amorphous Ge79La11Al10 oxide by ML-r2SCAN (remark: a learned potential made the glass) → formation energy E$_f$ -2.35 eV atom⁻¹
TaC(100)/single-layer HfSe$_2$ junction by ML-r²SCAN+rVV10 → unrelaxed work of separation W$_{sep}$ 0.92 J/m²
Tl3La2CeSe6 (space group C2/m), (001) surface by ML-r²SCAN+rVV10 → VBM depth below vacuum 3.72 eV
MoF5 (space group I4/m), Hf on Mo's site by ML-r²SCAN+rVV10 with HSE06 band edges (remark: further charges may be stable) → (+1/0) donor level above the valence band 0.98 eV